Estimates, from a fitted model

Keep in mind that the ML-estimated bulk modulus K of Be₃Al₁.₈Cr₀.₂Si₆O₁₈ is 160 GPa. Keep in mind that the ML-estimated bulk modulus K of Cd2K2O12Se3 is 30 GPa.